Approximate values from a learned model for real and hypothetical materials (not calculations)

formula, functional, remark, effective work function [eV]
GaTi electrode on amorphous SiO₂, ML-r2SCAN, a learned potential made the glass; this method failed a lab check, 4.22
Pd3Ti on amorphous SiO2, ML-r2SCAN, a learned potential made the glass; this method failed a lab check, 4.35
"Nb₃Pt electrode on amorphous ZrO₂, with 2 interfacial O atoms per nm²", ML-r2SCAN, a learned potential made the glass; this method failed a lab check, 3.95
Nb₃C electrode on amorphous Al₂O₃, ML-r2SCAN, a learned potential made the glass; this method failed a lab check, 3.88